{"compound": "W on α-Ga2O3(0001)", "method": "ML-r2SCAN", "interface energy [J/m²]": 0.8}